Provenance: each value below was estimated by a machine-learned model emulating the named method, and none was calculated or measured. Some random noise has been added.

Density functional theory with estimated r²SCAN+rVV10 puts the relaxed work of separation (impurity left on the energetically preferred surface) for CuAu(101)/YB6(111) with 5.2 atoms/nm² of H between film and substrate (remark: this method has passed no lab check, and failed one on pairs that react) at 1.5 J m⁻².
Estimated r²SCAN+rVV10 predicts the interfacial work of separation (both surfaces relaxed, impurity retained by the one that binds it more strongly) for Cd(0001)/B-terminated AlB2(0001) with 1.8 atoms of Cl per square nanometre between film and substrate (remark: this method has passed no lab check, and failed one on pairs that react) to be 1.0 J m⁻².
The table lists the estimated HSE pair binding energy (neutral defects, isolated defects minus complex) for Ru replacing Ge paired with a C interstitial defect in zinc blende Si0.5Ge0.5 (F-43m, chemically ordered alloy) as 1.5 eV.
The short answer is that the estimated r²SCAN relaxed adhesion energy (work per area to split the interface, minimized over which surface keeps the impurity) for IrO2(110) covered first with Cl at a dose of 1.7e14 cm^-2 and then with Rh(111) (remark: not checked against measurements) is 1.22 J m⁻².
For the interfacial segregation energy of an extra C atom between lattice sites at the plane of contact between VPt2 and Si(110) (remark: an idealized interface), estimated r²SCAN yields about -2.47 eV.
For reference, the estimated r²SCAN bulk-to-interface transfer energy (dopant energy at the best interface site minus that in the semiconductor) for a substitutional S atom at the SiGe(100) face beneath a layer of GdSi (remark: an idealized interface) is -7.0 eV.
Density functional theory with estimated r²SCAN puts the best-site segregation energy (interface minus semiconductor interior) for Mo at an interstitial site at the interface between NbNi3 (relaxed from COD 1522733) and Si(100) (remark: an idealized interface) at about -2.22 eV.
For a substitutional Zn atom at an interface site in the NbSn2/SiGe(110) stack (remark: an idealized interface), the estimated r²SCAN interface segregation energy (lowest-energy interface site minus semiconductor bulk site) is -1.73 eV.
If you need the neutral-state binding energy for MoS2 monolayer with the O adatom sitting right next to an extra Ni atom on the monolayer, estimated HSE gives 1.4 eV.
The estimated r²SCAN+rVV10 data give the relaxed separation work for Ta(110) in contact with Pd2Si(10-11) across an interface containing 11.7 atoms/nm² of Cl (remark: this method has passed no lab check, and failed one on pairs that react) as 0.66 J m⁻².
Estimated r²SCAN+rVV10 puts the relaxed work of separation for the Co(0001)/PdCoO2(01-12) junction incorporating H at 2/3 monolayer coverage (remark: this method has passed no lab check, and failed one on pairs that react) at about 1.5 J m⁻².
For Cu at an interstitial site placed at the IrGa (relaxed from COD 1523837)-on-Si(111) interface (remark: an idealized interface), the segregation energy per dopant atom at the estimated r²SCAN level of theory is -1.28 eV.
Within the estimated HSE approximation, the binding energy of the complex (energy cost of separating the pair) for neutral pair from neutral constituents for interstitial Al next to interstitial Co in diamond-cubic Ge (Fd-3m) takes the value 1.0 eV.
The estimated HSE result for the binding energy of the complex (positive = bound) for neutral defects of the B(i)–F(Ge) complex in zincblende SiGe (an ordered alloy) is 4.2 eV.
The table lists the estimated HSE pair binding energy (neutral defects, positive = bound) for the Sr-Zn pair (Sr$_{Si}$–Zn$_{i}$) in zinc-blende Si$_{0.5}$Ge$_{0.5}$ (F$\bar{4}$3m, cubic, ordered arrangement of the alloy atoms) as 2.8 eV.
With exchange and correlation described by estimated HSE, the binding energy for neutral defects (positive if bound) for Zn on Si's site next to interstitial Ta in diamond cubic Si (Fd-3m) is about 2.30 eV.
For the total binding energy (energy released on assembling the neutral cluster from isolated neutral defects) for a vacant site bordered by three B and one In in substitutional positions in Si-I, the estimated HSE value is 3.2 eV.
